Properties predicted by machine learning (not simulated directly).

When calcium digermanide [P6/mmm] is calculated with ML-DFT (r2SCAN), the bulk modulus is 52 GPa.

When amorphous 73.9La2O3–26.1MgO (mol%) is calculated with ML-r2SCAN with HSE06's shift (remark: a learned potential made the glass; this method failed a lab check), the predicted Tauc gap is 4.87 eV.

We ran ML-DFT (r2SCAN) on C4H4O4Br2 [C2/c] and found that its electronic permittivity by r2SCAN is 2.90.

When Zn in Ta at 550 K is calculated with ML-DFT (r2SCAN), the free energy of segregation to grain boundaries is -0.81 eV.